1. WNiP2 (Cmmm): ML-r2SCAN interband ε2 (3 eV) 15
2. Al2MgGe (P4/mmm): ML-r2SCAN interband ε2 (3 eV) 11
3. Ba5Ta10Ti10S12O18 (P-1): ML-r2SCAN+U interband ε2 (3 eV) 6.2
4. NiCuAuIn (F-43m): ML-r2SCAN interband ε2 (3 eV) 9
5. HfNiSb (C222): ML-r2SCAN interband ε2 (3 eV) 16
6. S2SnAs3 (P-4m2): ML-r2SCAN interband ε2 (3 eV) 14
7. Zn$_3$GaAl$_3$ (R-3): ML-r2SCAN interband ε2 (3 eV) 6.4
8. Sc$_3$P$_2$ (Pnma): ML-r2SCAN+rVV10 interband ε2 (3 eV) 10
9. Y3ZrBa3 (C2/m): ML-r2SCAN interband ε2 (3 eV) 8
10. AlInFe$_{14}$CoSn (P4/mmm): ML-r2SCAN interband ε2 (3 eV) 13
11. LiRhIn$_5$ (P4/mmm): ML-r2SCAN interband ε2 (3 eV) 12
12. Sr$_3$Sb$_2$O (Cmcm): ML-r2SCAN+rVV10 interband ε2 (3 eV) 3.6
13. Mg8Ag2Sn (Imm2): ML-r2SCAN interband ε2 (3 eV) 7.2
14. Ca4Zn3Hg (R-3m): ML-r2SCAN interband ε2 (3 eV) 6.3
15. La$_2$FeIr$_3$Sn$_4$ (P-4m2): ML-r2SCAN interband ε2 (3 eV) 10
16. Au$_5$AgGa$_4$ (P4/mmm): ML-r2SCAN interband ε2 (3 eV) 8
17. NiGaTe$_2$ (I-42d): ML-r2SCAN+rVV10 interband ε2 (3 eV) 8
18. Mn$_3$Ni$_6$Ga$_2$ (Im-3m): ML-r2SCAN interband ε2 (3 eV) 12
19. Sc10CuAg3 (P-3m1): ML-r2SCAN interband ε2 (3 eV) 10
20. Zr$_2$SiNiGe$_2$ (P-3m1): ML-r2SCAN interband ε2 (3 eV) 16
21. TlBi (P4/mmm): ML-r2SCAN+rVV10 interband ε2 (3 eV) 12
22. Sc$_3$Nb$_2$Cu$_3$Ir$_6$Pd$_9$ (C2/m): ML-r2SCAN interband ε2 (3 eV) 20
23. ordered Zr$_{1.5}$Ti$_{1.5}$AlAg$_3$Pd$_9$ (Imm2): ML-r2SCAN interband ε2 (3 eV) 17
24. Sr2Ca6Y3Mg4ScSe16 (P2/m): ML-r2SCAN interband ε2 (3 eV) 0.51